Within ML-r2SCAN meta-GGA, Ga3 In1 N4 (No. 215) is found to have a mean linear thermal expansion at 300 K of 3.8 ppm/K.
Within ML-r²SCAN, quasi-harmonic to first order, Hf2Zn3Al3 (Pmmm) is found to have a mean linear thermal expansion at 300 K by r2SCAN of 11.1 10⁻⁶/K.
O6 Pd1 Sr4 (No. 167) was studied in ML-r2SCAN meta-GGA, where its mean linear thermal expansion at 300 K equals 11.9 ppm/K.
Ni1 V8 (No. 139) was studied in ML-r²SCAN, quasi-harmonic to first order, where its mean linear thermal expansion at 300 K by r2SCAN equals 7.9 10⁻⁶/K.
Within ML-r2SCAN meta-GGA, MgTa2O6 (Pbcn) is found to have a mean linear thermal expansion at 300 K of 5.7 ppm/K.
Within ML-r²SCAN, quasi-harmonic to first order, C1 In1 Y3 (No. 214) is found to have a mean linear thermal expansion at 300 K by r2SCAN of 8.5 10⁻⁶/K.
F6 Ga1 Li1 Mn1 (No. 163) was studied in ML-r²SCAN, quasi-harmonic to first order, where its mean linear thermal expansion at 300 K by r2SCAN equals 18.7 10⁻⁶/K.
Within ML-r²SCAN+rVV10, In1 Sb3 (No. 69) is found to have a mean linear thermal expansion at 300 K of 16.0 ppm/K.
Within ML-r²SCAN+rVV10, quasi-harmonic to first order, Ca1 Ge1 P2 (No. 2) is found to have a mean linear thermal expansion at 300 K by r2SCAN of 11.5 10⁻⁶/K.
Within ML-r2SCAN meta-GGA, C4 Re2 W3 (No. 194) is found to have a mean linear thermal expansion at 300 K of 4.1 ppm/K.
Fe5 Gd1 P3 (No. 62) was studied in ML-r2SCAN meta-GGA, where its mean linear thermal expansion at 300 K equals 11.5 ppm/K.
Mg2 Mn1 N2 (No. 202) was studied in ML-r2SCAN meta-GGA, where its mean linear thermal expansion at 300 K equals 9.6 ppm/K.
Within ML-r²SCAN, quasi-harmonic to first order, O4 Ra2 Ti1 (No. 95) is found to have a mean linear thermal expansion at 300 K by r2SCAN of 12.0 10⁻⁶/K.
MnCuNi2B4 (Pm) was studied in ML-r²SCAN, quasi-harmonic to first order, where its mean linear thermal expansion at 300 K by r2SCAN equals 9.9 10⁻⁶/K.
FeCoB2 (Pmmn) was studied in ML-r²SCAN, quasi-harmonic to first order, where its mean linear thermal expansion at 300 K by r2SCAN equals 7.5 10⁻⁶/K.
Bi1 Cr1 O6 Te1 (No. 163) was studied in ML-r²SCAN+U, where its mean linear thermal expansion at 300 K equals 5.4 ppm/K.
Within ML-r²SCAN, quasi-harmonic to first order, Ra2HfO4 (I4/mmm) is found to have a mean linear thermal expansion at 300 K by r2SCAN of 9.4 10⁻⁶/K.
Ac3 Mo1 Nb3 O18 Sc3 (No. 9) was studied in ML-r²SCAN+U, where its mean linear thermal expansion at 300 K equals 6.9 ppm/K.
Within ML-r²SCAN, quasi-harmonic to first order, Y2InBi3 (P-3m1) is found to have a mean linear thermal expansion at 300 K by r2SCAN of 15.8 10⁻⁶/K.
Within ML-r²SCAN, quasi-harmonic to first order, TiVO3 (R-3) is found to have a mean linear thermal expansion at 300 K by r2SCAN of 6.4 10⁻⁶/K.
Within ML-r²SCAN, quasi-harmonic to first order, Al3 Ga3 O8 (No. 8) is found to have a mean linear thermal expansion at 300 K by r2SCAN of 4.4 10⁻⁶/K.
C4 Ga1 Ti6 (No. 59) was studied in ML-r²SCAN, quasi-harmonic to first order, where its mean linear thermal expansion at 300 K by r2SCAN equals 6.3 10⁻⁶/K.
Al1 O6 Tl3 (No. 36) was studied in ML-r²SCAN, quasi-harmonic to first order, where its mean linear thermal expansion at 300 K by r2SCAN equals 9.0 10⁻⁶/K.
Within ML-r2SCAN meta-GGA, B2 Ti3 (No. 65) is found to have a mean linear thermal expansion at 300 K of 6.4 ppm/K.
Cu2 Fe2 Li1 Nb1 P4 (No. 129) was studied in ML-r²SCAN, quasi-harmonic to first order, where its mean linear thermal expansion at 300 K by r2SCAN equals 14.8 10⁻⁶/K.
Within ML-r²SCAN+rVV10, quasi-harmonic to first order, Hg1 Mg3 Sc2 Te9 Zn2 (No. 65) is found to have a mean linear thermal expansion at 300 K by r2SCAN of 10.5 10⁻⁶/K.
In4 Ra1 Se7 (No. 15) was studied in ML-r2SCAN meta-GGA, where its mean linear thermal expansion at 300 K equals 8.6 ppm/K.
Within ML-r²SCAN, quasi-harmonic to first order, Ir4 Ta1 W3 (No. 25) is found to have a mean linear thermal expansion at 300 K by r2SCAN of 6.1 10⁻⁶/K.
Al1 O3 Rh1 (No. 182) was studied in ML-r²SCAN, quasi-harmonic to first order, where its mean linear thermal expansion at 300 K by r2SCAN equals 5.1 10⁻⁶/K.
Within ML-r²SCAN, quasi-harmonic to first order, Ba3 Mg2 Sn4 Sr3 (No. 1) is found to have a mean linear thermal expansion at 300 K by r2SCAN of 16.5 10⁻⁶/K.
Within ML-r²SCAN, quasi-harmonic to first order, Ga27 Sm1 Ta26 (No. 154) is found to have a mean linear thermal expansion at 300 K by r2SCAN of 8.3 10⁻⁶/K.
Within ML-r²SCAN, quasi-harmonic to first order, ZrTaNb2 (Cmmm) is found to have a mean linear thermal expansion at 300 K by r2SCAN of 7.3 10⁻⁶/K.